Estimates, from a fitted model

For each compound: ML-estimated total thermal conductivity [W m⁻¹ K⁻¹]; ML-estimated linear thermal expansion coefficient [10⁻⁶/K]; ML-estimated Young's modulus [GPa]; ML-estimated melting temperature [K]; ML-estimated formation enthalpy [eV/atom]
Tm₃BWO₉ 1.9, 7.1, 165, 1860, -3.3